Neural-network predictions for possibly hypothetical materials:

[ML-r²SCAN+rVV10] KLi3Sn2Te6 [No. 9]: effective mass of holes = 1.0 m₀
[ML-r²SCAN+U] BaHf(AsO4)2 [No. 119]: effective mass of holes = 3.2 m₀